Estimates from a network trained on simulations for possibly hypothetical materials:

ML-DD-RSH-CAM predicts that Te on S's site in Sc2S3 [C2/m] (remark: further charges may be stable) has a transition level ε(0/−) measured from the VBM of 2.58 eV.
ML-hybrid DFT (HSE06) predicts that Zn on O's site in Zn8Sn15GeO40 [Cm] (remark: further charges may be stable) has a transition level ε(0/−) measured from the VBM of 3.14 eV.
ML-r²SCAN with HSE06 band edges gives N<sub>i</sub> in Mg<sub>2</sub>InTaN<sub>4</sub> [Pmn2<sub>1</sub>, orthorhombic] (remark: further charges may be stable) a transition level ε(0/−) measured from the VBM of 2.53 eV.
ML-hybrid DFT (HSE06) predicts that Mg<sub>Bi</sub> in Bi<sub>2</sub>P<sub>4</sub>O<sub>13</sub> [C2/c, monoclinic] (remark: further charges may be stable) has a transition level ε(0/−) measured from the VBM of 0.68 eV.
ML-hybrid DFT (HSE06) gives Se<sub>As</sub> in AuGeAs [C2, monoclinic] (remark: further charges may be stable) a transition level ε(0/−) measured from the VBM of 0.57 eV.
ML-hybrid DFT (HSE06) gives Sn on Si's site in ZnBeSi2N4 [I-4] (remark: further charges may be stable) a transition level ε(0/−) measured from the VBM of 4.92 eV.
ML-hybrid DFT (HSE06) gives H<sub>i</sub> in AgCuAl<sub>2</sub>O<sub>4</sub> [P-6m2, hexagonal] (remark: further charges may be stable) a transition level ε(0/−) measured from the VBM of 2.07 eV.
ML-DD-RSH-CAM gives Mg on Al's site in Al2(CN2)3 [R-3c] (remark: further charges may be stable) a transition level ε(0/−) measured from the VBM of 1.20 eV.